# Neural-network predictions for known or invented materials

We ran ML-DFT (r2SCAN) on (Ba,Ca)O_x-inserted amorphous SiO2/HfO2 (inserted cations: 50% Ba, 50% Ca) (remark: a learned potential made the glass; this method failed a lab check; the HfO2 is largely crystalline) and found that its threshold shift is -1.181 V.
We ran ML-DFT (r2SCAN) on Ni3InC [#194] and found that its predicted band gap is 0.00 eV.
When amorphous 66La2O3–18Ga2O3–16Ta2O5 (mol%) is calculated with ML-r2SCAN+rVV10 (remark: a learned potential made the glass), the Young's modulus is 85 GPa.
When a (131) slab of zinc diarsenide [#20] (from the bulk band edges) is calculated with ML-hybrid DFT (HSE06), the ionization energy is 5.33 eV.
When R-3m BaSiF6(11-20) on Pm-3m SrMnO3(110) is calculated with ML-r2SCAN+rVV10 with HSE06 band edges, the valence offset (film less substrate) is -3.27 eV.
We ran ML-r2SCAN+rVV10 on LaAs3O6 [#11] and found that its mean electron mass is 1.41 m_e.
We ran ML-DFT (r2SCAN) on HfZr2Mn2SnB12 [#65] and found that its predicted band gap is 0.00 eV.
We ran ML-hybrid DFT (HSE06) on SrBr2·6H2O [P321] and found that its predicted band gap is 5.48 eV.
We ran ML-r2SCAN+rVV10 with HSE06 band edges on cadmium telluride (110) [F-43m]/silicon(111) [Fd-3m] and found that its valence offset (film less substrate) is -0.67 eV.
We ran ML-DFT (r2SCAN) on a neutral N vacancy in LaRa3N3 [Pm-3n] (N-rich) and found that its defect formation energy is 1.09 eV.
We ran ML-r2SCAN+U+rVV10 on MgTi2Br6 [#12] and found that its hole mass is 7.9 m_e.
We ran ML-r2SCAN+U on CsCrF4 [#14] and found that its hole mass is 24.0 m_e.
We ran ML-hybrid DFT (HSE06) on amorphous Si43As4Se49S4 (remark: a learned potential made the glass) and found that its predicted gap without tail states is 2.60 eV.
When Se vacancy (Va_Se) diffusion in AgInTeSe [#24] (ion charge: -2, path: the easiest) is calculated with ML-HSE06 on a learned potential's paths, the migration barrier is 0.82 eV.
We ran ML-hybrid DFT (HSE06) on Cd2SnTa2O8 [#15] and found that its predicted band gap is 3.48 eV.
When La2HfTiO7 [#46] is calculated with ML-DFT (r2SCAN), the bulk modulus is 156 GPa.
We ran ML-r2SCAN+rVV10 with HSE06 band edges on gold(001) on monoclinic tungsten trioxide-type tungsten trioxide (010) and found that its electron barrier is 0.17 eV.
We ran ML-r2SCAN+rVV10 on a barium stannate (110) [Pm-3m]/tellurium(10-10) [P3121] stack (remark: this method failed a lab check) and found that its work of separation is 0.48 J/m².
When Zn6AgGa [#38] is calculated with ML-DFT (r2SCAN), the predicted band gap is 0.00 eV.
We ran ML-DFT (r2SCAN) on nickel disilicide on H-terminated diamond(111) and found that its interface energy is 0.16 J/m².
When HfMgBiP [#187] is calculated with ML-DFT (r2SCAN), the shear modulus is 36.4 GPa.
When Nd3O4Br [#63] is calculated with ML-hybrid DFT (HSE06) (remark: 4f levels left out), the predicted band gap is 5.32 eV.
When a (211) slab of Ta3Sr2 [#127] is calculated with ML-DFT (r2SCAN), the work function is 2.66 eV.
When amorphous 64Al2O3–36Ta2O5 (mol%) is calculated with ML-hybrid DFT (HSE06) (remark: a learned potential made the glass), the predicted gap with tail states is 4.98 eV.
We ran ML-DFT (r2SCAN) on amorphous Al46Ti23B31 (remark: a learned potential made the glass; the modulus is about 15% above a fully relaxed glass's) and found that its Young's modulus is 157 GPa.
We ran ML-r2SCAN+rVV10 on amorphous 90.1GeO2–9.9Ga2O3 (mol%) (remark: a learned potential made the glass) and found that its density is 3.82 g/cm³.
We ran ML-hybrid DFT (HSE06) on H10C9N5O [#2] and found that its predicted band gap is 3.56 eV.
We ran ML-DFT (r2SCAN) on a neutral vacant Ga site in CaIrGa5 [#123] (Ga-rich) and found that its defect formation energy is 1.02 eV.
We ran ML-r2SCAN+rVV10 on Bi2Te3 [P21/c] and found that its bulk modulus is 24.0 GPa.
We ran ML-DFT (r2SCAN) on NaSn2F5 [P42/nbc] and found that its mean electron mass is 0.76 m_e.
When a (010) slab of Na2H2Sr2CaSi2N6 [#8] is calculated with ML-DFT (r2SCAN), the ionization energy is 2.77 eV.
We ran ML-r2SCAN+rVV10 with HSE06 band edges on titanium aluminide (101) [P4/mmm]/sodium phosphide (10-10) [P63/mmc], fit 3 (remark: this method failed a lab check) and found that its electron barrier is -0.13 eV.